Rough figures, taken from calculations and perturbed at random

approximate HSE06 gives gallium-site magnesium paired with a fluorine interstitial in α-GaN (remark: Mg_Ga–F_i can rearrange into a lower defect) a trap depth Ec − Et (1-/0) of 2.33 eV.